| formula | symmetry | method | E_form [eV per atom] |
|---|---|---|---|
| Ag2Pd(NO2)4 | #14 | ML-r²SCAN | -0.21 |
| CuLa2H8 | #2 | ML-r2SCAN+rVV10 | -0.47 |
| CaCeAlTiO6 | #146 | ML-r2SCAN+U | -3.58 |
| Sr2Zn3Al | #187 | ML-r²SCAN | -0.23 |